# Approximate values from a learned model for possibly hypothetical materials (not simulated directly)

With ML-r2SCAN+rVV10, we obtain for cubic ScNiSb(100) on a tetragonal barium calcium tungstate (001) substrate a minimum atom–atom distance between film and substrate of 1.88 Å.

Calculations on CsCl-type TmTl(111) on a fcc copper(100) substrate, fit 4 with ML-r2SCAN+rVV10 yield a minimum atom–atom distance between film and substrate of 2.62 Å.

Calculations on monoclinic yttrium orthosilicate (10-1) on an orthorhombic RbO(011) substrate with ML-r2SCAN+rVV10 yield a minimum atom–atom distance between film and substrate of 2.29 Å.

With ML-r2SCAN+rVV10, we obtain for tetragonal ditantalum silicide (101) on a monoclinic gallium(III) selenide (010) substrate a minimum atom–atom distance between film and substrate of 2.45 Å.

Calculations on trigonal silicon nitride (10-10) on a cubic ScAuSn(110) substrate with ML-r2SCAN+rVV10 yield a minimum atom–atom distance between film and substrate of 2.06 Å.

With ML-r2SCAN+rVV10, we obtain for bcc tantalum(110) on an orthorhombic titanium monosilicide (001) substrate a minimum atom–atom distance between film and substrate of 2.50 Å.

Calculations on Cm AlGa3N4(010) [wurtzite (11-20)] on F-43m AlSb(110) with ML-r2SCAN+rVV10 yield a minimum atom–atom distance between film and substrate of 1.89 Å.

Calculations on I4/mmm In(101) on Pnma Ni2Si(100) with ML-r2SCAN+rVV10 yield a minimum atom–atom distance between film and substrate of 2.54 Å.

With ML-r2SCAN+rVV10, we obtain for antifluorite magnesium silicide (110) on a cubic scandium oxide (100) substrate a minimum atom–atom distance between film and substrate of 1.94 Å.

With ML-r2SCAN+rVV10, we obtain for Fm-3m Au(100) on F-43m GaP(110), fit 2 a minimum atom–atom distance between film and substrate of 2.37 Å.

With ML-r2SCAN+rVV10, we obtain for delafossite PtCoO2(01-12) on a tetragonal magnesium fluoride (110) substrate a minimum atom–atom distance between film and substrate of 2.04 Å.

With ML-r2SCAN+rVV10, we obtain for orthorhombic strontium stannate (010) on an anti-Ruddlesden–Popper Ca4Bi2O(001) substrate a minimum atom–atom distance between film and substrate of 2.29 Å.